These calculated values have been blurred a little, so none is exact

| formula | space group | system | theory | remark | result |
|---|---|---|---|---|---|
| 4H-silicon carbide | P6$_3$mc | vanadium on the silicon site neighboring the fluorine interstitial | approximate HSE06 | - | acceptor level (0/-) above E$_v$ 1.38 eV |
| 2H-WS2 | - | 1NN complex of an empty W lattice site with N on the S sublattice | approximate HSE06 | N_S–v_W(-3) may not be converged | transition level below conduction band (-2/-3) -0.33 eV |
| diamond (C) | - | extra H atom between lattice sites paired with Be on the C sublattice at nearest-neighbour distance | approximate HSE06 | - | binding energy in the neutral charge state 4.5 eV |
| bixbyite Y2O3 | - | N on the O site paired with a missing Y atom | approximate HSE06 | - | (+2/+1) level measured from the valence band maximum 2.05 eV |
| alpha-Al2O3 | - | Cl substituting for O adjacent to an extra O atom between lattice sites | approximate HSE06 | - | complex binding energy, Cl_O(+1) + O_i(0) → Cl_O–O_i(+1) 0.55 eV |
| β-Ga2O3 | - | substitutional carbon on the oxygen sublattice beside an Al_Ga substitution | approximate HSE06 | - | binding energy with the Fermi level at the conduction band's bottom -0.58 eV |
| ferroelectric orthorhombic HfO2 | - | one Sr atom in place of a host Hf atom as a nearest neighbour of substitutional Al on the Hf site | approximate HSE06 | the host may rearrange around Al_Hf–Sr_Hf(0) | complex binding energy for total charge 0 1.19 eV |
| silicon | - | interstitial Ca, q = +2 | approximate r2SCAN | - | migration barrier (in all three dimensions) 1.31 eV |
| BN | F-43m | Be on B's site next to a vacancy of N | approximate HSE06 | Be_B–v_N(-2) has rearranged away from the named sites; v_N can rearrange into a lower defect | fixed-charge binding energy for Be_B(-1) + v_N(-1) → Be_B–v_N(-2) 0.29 eV |
| In2O3 | Ia-3 | +3 state of interstitial Cr, bixbyite, unpaired electrons: 3 | approximate r2SCAN | r2SCAN's barrier changed by -0.30 eV from the smaller supercell to the larger, so it may not be converged in the cell's size | migration barrier (in all three dimensions) 1.76 eV |
| hexagonal La2O3 | - | yttrium substituting for lanthanum beside silicon substituting for lanthanum | approximate HSE06 | - | binding energy (positive if they attract) (Si_La(+1) + Y_La(0) → Si_La–Y_La(+1)) -0.01 eV |
| ZnTe | - | interstitially diffusing P with charge -1, zinc-blende | approximate r2SCAN | The final single points moved r2SCAN's barrier by -0.15 eV, so it depends on the k-points, or on which electronic state a run finds | migration barrier (at least along [1 0 -1]) 0.47 eV |
| anatase TiO2 | - | S_i in the +2 charge state | approximate HSE06 | - | migration barrier (in all three dimensions) 1.25 eV |
| HfZrO4 | Pc | O vacancy adjacent to the C-on-O substitution, an ordered alloy | approximate HSE06 | - | transition level above valence band (-2/-4) 5.61 eV |
| rhombohedral LaAlO3 | R-3c | substitutional Hf on the Al site and the V_Al defect on neighbouring sites | approximate HSE06 | the host may rearrange around Hf_Al–v_Al(+2); the host may rearrange around Hf_Al–v_Al(+1) | energy of the +2/+1 transition below the conduction band bottom 5.04 eV |
| SiGe | F-43m | interstitial Ca diffusion, ordered zinc-blende, charge +2 | approximate HSE06 | - | long-range migration barrier (in all three dimensions) 1.79 eV |